Values estimated by a neural network for real and hypothetical materials

crystal  symmetry  case  method  remark  result
Os2GaAl3  Amm2  (021) surface  ML-r2SCAN  -  ionization energy 4.58 eV
Sr2CoPt  P-6m2  -  ML-r2SCAN+rVV10  -  predicted band gap 0.00 eV
metallic silver (Ag)  Fm-3m  scandium dissolved at low concentration  ML-r2SCAN  -  heat of solution from its element -0.50 eV
Ni34Mn3O40  I4/mmm  -  ML-r2SCAN+U and HSE06  -  electronic permittivity 5.24
Zr4O5N2  I4cm  -  ML-DD-r2SCANH with spin-orbit coupling  -  predicted band gap 3.97 eV
MnPt6In  Pmmm  -  ML-r2SCAN  -  plasma frequency 4.66 eV
X1-lanthanum monosilicate  -  substitutional N impurity at the O site, in the growth that favours it most  ML-r2SCAN with HSE06 band edges  further charges may be stable  formation energy with Fermi level in mid gap 1.10 eV
β-YF3-type YF3(010) with an Ir(111) overlayer  -  -  ML-r2SCAN+rVV10 with HSE06 band edges  -  electron barrier 4.54 eV